At the ML-r2SCANh level, ZnSr$_{3}$ON$_{2}$ (space group P4/mmm) shows a static dielectric constant of 17.
At the ML-r2SCAN meta-GGA level, ordered Sr$_{0.5}$Ca$_{1.5}$Zn$_{2}$As$_{3}$ (space group Cmc2$_{1}$) shows a static dielectric constant of 19.
At the ML-r2SCAN and r2SCAN+rVV10 level, C$_{4}$H$_{6}$O$_{7}$Ba (space group P2$_{1}$) shows a static dielectric constant of 5.4.
At the ML-HSE06 hybrid DFT level, Al$_{2}$Zr$_{4}$BaAs$_{2}$O$_{13}$ (space group C2/c) shows a static dielectric constant of 15.
According to ML-r2SCAN meta-GGA, RbSeH·H$_{2}$O (space group Cmc2$_{1}$) has a static dielectric constant of 6.2.
At the ML-r2SCAN and r2SCAN+rVV10 level, TlTm$_{2}$CsAs$_{2}$Se$_{2}$ (space group C2/m) shows a static dielectric constant of 17.
According to ML-r2SCAN meta-GGA, GdCBO5 (space group P31) has a static dielectric constant of 10.
According to ML-r2SCAN meta-GGA, Sr$_{2}$PN$_{3}$ (space group Cm) has a static dielectric constant of 15.